These calculated values have been blurred a little, so none is exact.

Approximate DFT-HSE06 puts the binding energy (positive if they attract) (between neutral defects) for the oxygen–vacancy complex (O_P–Va_Ga) in gallium monophosphide (remark: v_Ga can rearrange into a lower defect) at 3.0 eV.
Question: For the silicon–vacancy complex (Si_Ge–Va_O) in α-quartz germanium(IV) oxide, what is the binding energy (positive if they attract) (between neutral defects) in approximate DFT-HSE06? Answer: about -1.09 eV.
Approximate DFT-HSE06 binding energy (positive if they attract) (between neutral defects) for Ti on Hf's site next to a vacancy of Hf in HfSiO4 (I41/amd): 0.43 eV.
With exchange and correlation described by approximate DFT-HSE06, the binding energy (positive if they attract) (between neutral defects) for the molybdenum–vacancy complex (Mo_W–Va_S) in 2H-tungsten(IV) sulfide (P6₃/mmc) is 0.52 eV.
If you need the binding energy (positive if they attract) (between neutral defects) for the germanium–silicon complex (Ge_Ga–Si_Ga) in beta-gallium sesquioxide (C2/m), approximate DFT-HSE06 gives -0.5 eV.
For the fluorine–hydrogen complex (Fᵢ–Hᵢ) in elemental silicon, we find the approximate DFT-HSE06 binding energy (positive if they attract) (between neutral defects) to be 2.00 eV.
System: the carbon–hydrogen complex (C_O–Hᵢ) in bixbyite diindium trioxide (Ia-3); functional: approximate DFT-HSE06; binding energy (positive if they attract) (between neutral defects): 0.5 eV.
The approximate DFT-HSE06 prediction for the binding energy (positive if they attract) (between neutral defects) of the fluorine–tin complex (F_O–Sn_Ga) in indium gallium zinc oxide (P2/m, chemically ordered alloy) is about 0.17 eV.
The table lists the approximate DFT-HSE06 binding energy (positive if they attract) (between neutral defects) for the boron–magnesium complex (B_C–Mg_Si) in 4H-carborundum (remark: B_C–Mg_Si can rearrange into a lower defect) as about 1.67 eV.
Note that the approximate DFT-HSE06 binding energy (positive if they attract) (between neutral defects) for the chlorine–chlorine complex (Cl_S–Cl_S) in zincblende zinc monosulfide (F-43m) (remark: the host may rearrange around Cl_S–Cl_S(0)) is about 0.88 eV.
The approximate DFT-HSE06 functional places the binding energy (positive if they attract) (between neutral defects) for the silicon–hydrogen complex (Si_Ga–Hᵢ) in gallium monophosphide at about 2.29 eV.
For the binding energy (positive if they attract) (between neutral defects) for the boron–tin complex (B_Si–Sn_Si) in elemental silicon, the approximate DFT-HSE06 value is about 0.08 eV.
With the approximate DFT-HSE06 functional, the binding energy (positive if they attract) (between neutral defects) for the silicon–vacancy complex (Si_B–Va_B) in zincblende boron monoarsenide works out to 1.59 eV.
Approximate DFT-HSE06 | the indium–titanium complex (In_Hf–Ti_Hf) in monoclinic hafnium(IV) oxide (P2₁/c) | binding energy (positive if they attract) (between neutral defects) | about 0.55 eV
The short answer is that the approximate DFT-HSE06 binding energy (positive if they attract) (between neutral defects) for La on Hf's site next to interstitial Cu in monoclinic HfO2 (P21/c) is 4.64 eV.
